{"compound": "amorphous Ta50As50 oxynitride with 17% N", "method": "an ML model of a learned potential", "mass density ρ_m [g/cm^3]": 5.6}
{"compound": "amorphous Ge11Se89", "method": "an ML model of a learned potential", "mass density ρ_m [g/cm^3]": 4.0}
{"compound": "a-As0.41Sb0.09Se0.43S0.07", "method": "an ML model of a learned potential", "mass density ρ_m [g/cm^3]": 4.3}
{"compound": "amorphous Ge46Ga54", "method": "an ML model of a learned potential", "mass density ρ_m [g/cm^3]": 4.8}
{"compound": "a-SiScAlOxNy (Si:Sc:Al = 65:19:16, O:N = 75:25)", "method": "an ML model of a learned potential", "mass density ρ_m [g/cm^3]": 2.8}
{"compound": "a-Ge0.39Te0.23Se0.38", "method": "an ML model of a learned potential", "mass density ρ_m [g/cm^3]": 4.7}
{"compound": "amorphous Ge50Te39Sb11", "method": "an ML model of a learned potential", "mass density ρ_m [g/cm^3]": 5.4}
{"compound": "a-Ge0.05Si0.11Te0.48S0.36", "method": "an ML model of a learned potential", "mass density ρ_m [g/cm^3]": 4.0}